Surrogate-model predictions (not simulated directly)

Calculations on Pt3SeS2 (P2/c) with ML-HSE06+D3 yield a predicted VBM–CBM gap of 1.33 eV.